Rough figures, taken from calculations and perturbed at random

[approximate HSE06] ferroelectric orthorhombic HfO2, F on O's site next to Y on Hf's site: pair binding energy for a Fermi level at mid-gap = 0.01 eV